# Machine-learning estimates for real and hypothetical materials (not simulated directly)

Q: What does ML-DFT-r2SCAN give for Zn₂Rh₃Y (P6/mmm, no. 191)?
A: The lowest bare plasma energy over all polarisations is 3.7 eV.

Task: estimate the ML-DFT-r2SCAN result for AuCu₈ (Immm, no. 71).
Answer: lowest bare plasma energy over all polarisations 8.0 eV

Task: estimate the ML-DFT-r2SCAN result for In₄Pd₃La₂Sb (P-4m2, no. 115).
Answer: lowest bare plasma energy over all polarisations 2.4 eV

Task: estimate the ML-DFT-r2SCAN result for Zn₄Ir₂Pr (I4/mmm, no. 139).
Answer: lowest bare plasma energy over all polarisations 3.6 eV

Task: estimate the ML-DFT-r2SCAN result for Ba3Gd9CuSi12Ir3 (P-6).
Answer: lowest bare plasma energy over all polarisations 1.0 eV

Q: What does ML-DFT-r2SCAN give for Pt₉PdSn₁₂Y₆Sr₂ (P2/m, no. 10)?
A: The lowest bare plasma energy over all polarisations is 2.1 eV.

Task: estimate the ML-DFT-r2SCAN result for Pd4Pt2Cu3 (C2/m).
Answer: lowest bare plasma energy over all polarisations 3.9 eV

Task: estimate the ML-DFT-r2SCAN result for NbV₂Si (P4/mmm, no. 123).
Answer: lowest bare plasma energy over all polarisations 3.9 eV